Learned estimates of DFT results for known or invented materials.

* manganese iron fluoride MnFeF5 in Immm: ML-r²SCAN+U hole mass 3.4 m_e